Machine-learning estimates for known or invented materials (not simulated directly).

Compound  Symmetry  System  Functional  Remark  Result
W$_{5}$Si$_{3}$/Si(111), with segregated Se  -  -  ML-r2SCAN with HSE06 band edges  this method failed a lab check  φ$_{Bn}$ 0.4 eV
double-layer Bi$_{4}$Te$_{3}$Se$_{3}$  -  -  ML-r2SCAN+rVV10  this method failed a lab check  work of separation 0.29 J m-2
PrHg(111) (Pm$\bar{3}$m) on a Bi$_{12}$SiO$_{20}$(110) (I23) substrate, lattice match 2  -  -  ML-r2SCAN+rVV10 with HSE06 band edges  this method failed a lab check; 4f levels left out  φ$_{Bn}$ 0.6 eV
crystalline Ta$_{3}$Al in contact with ZrO$_{2}$  -  -  ML-r²SCAN  a learned potential made the glass  rigid work of separation 3.6 J m-2
GaLu$_{3}$O$_{6}$  P$\bar{1}$  Lu vacancy (V$_{Lu}$)  ML-HSE  further charges may be stable  (+/0) defect level above the top of the valence band 0.9 eV
SnGaLi(110) surface  F$\bar{4}$3m  -  ML-r²SCAN  -  workfunction 4.0 eV
Hf$_{0.85}$Sr$_{0.15}$O$_{1.278}$N$_{0.382}$ glass  -  -  ML-r2SCAN+rVV10  a learned potential made the glass  material density 8.9 g/cm³
LuGe  Cmcm  neutral Lu vacancy (V$_{Lu}$), Lu-rich growth conditions  ML-r²SCAN  -  defect formation energy 2.9 eV
68.2Al$_{2}$O$_{3}$–18.7Y$_{2}$O$_{3}$–13.1SiO$_{2}$ glass (mol%)  -  -  ML-r2SCAN+rVV10  a learned potential made the glass  formation energy E$_{f}$ -3.3 eV atom⁻¹
AlPdTe$_{3}$  C2/m  -  ML-r2SCAN+rVV10  -  shear modulus G 15 GPa
Th$_{9}$Ir$_{4}$La$_{11}$  P6/mmm  -  ML-r²SCAN  -  heat of formation -0.3 eV atom⁻¹
Ge$_{16}$Ga$_{13}$Te$_{71}$ glass  -  -  ML-r2SCAN+D3  a learned potential made the glass  energy of formation 0.0 eV atom⁻¹